Neural-network predictions for materials that may not exist:

ML-r2SCAN+rVV10 with HSE06 band edges run on Cd (0001) deposited on orthorhombic perovskite-structured LaScO3 (010) finished: Schottky barrier to the conduction band = 2.56 eV
ML-r2SCAN+rVV10 with HSE06 band edges run on RuAl (110) deposited on andalusite-structured Al2SiO5 (001) finished: Schottky barrier to the conduction band = 3.54 eV
ML-r2SCAN+rVV10 with HSE06 band edges run on Pt3Sn (111) deposited on zircon-structured YVO4 (110) finished: Schottky barrier to the conduction band = 0.61 eV
ML-r2SCAN+rVV10 with HSE06 band edges run on Pt (111) deposited on scheelite-structured SrMoO4 (112) finished: Schottky barrier to the conduction band = 1.92 eV
ML-r2SCAN+rVV10 with HSE06 band edges run on Ni (111) deposited on orthorhombic perovskite-structured YAlO3 (010) finished: Schottky barrier to the conduction band = 4.12 eV
ML-r2SCAN+rVV10 with HSE06 band edges run on TiN (001) deposited on rutile-structured SnO2 (100) finished: Schottky barrier to the conduction band = -0.66 eV
ML-r2SCAN+rVV10 with HSE06 band edges run on Zn (0001) deposited on C (111) (diamond type) finished: Schottky barrier to the conduction band = 3.74 eV
ML-r2SCAN+rVV10 with HSE06 band edges run on Os (0001) deposited on orthorhombic perovskite-structured LaGaO3 (010) finished: Schottky barrier to the conduction band = 2.74 eV
ML-r2SCAN+rVV10 with HSE06 band edges run on Ni (001) deposited on monoclinic tungsten trioxide-structured WO3 (001) finished: Schottky barrier to the conduction band = 0.21 eV
ML-r2SCAN+rVV10 with HSE06 band edges run on CuZn (110) deposited on monazite-structured LaPO4 (010) finished: Schottky barrier to the conduction band = 3.58 eV
ML-r2SCAN+rVV10 with HSE06 band edges run on TiN (001) deposited on Sn-ended orthorhombic perovskite-structured CaSnO3 (010) finished: Schottky barrier to the conduction band = 0.48 eV
ML-r2SCAN+rVV10 with HSE06 band edges run on Cd(0001) on AlF3(01−12) (rhombohedral trifluoride structure) finished: Schottky barrier to the conduction band = 1.32 eV
ML-r2SCAN+rVV10 with HSE06 band edges run on K (110) deposited on antifluorite-structured Li2O (111) finished: Schottky barrier to the conduction band = 3.52 eV
ML-r2SCAN+rVV10 with HSE06 band edges run on Hf(0001) on BaO(001) (rock salt structure) finished: Schottky barrier to the conduction band = -0.07 eV
ML-r2SCAN+rVV10 with HSE06 band edges run on Sb(0001) on ZrSiO4(101) (zircon structure) finished: Schottky barrier to the conduction band = 3.82 eV
ML-r2SCAN+rVV10 with HSE06 band edges run on Pb (001) deposited on sinoite-structured Si2N2O (110) finished: Schottky barrier to the conduction band = 4.21 eV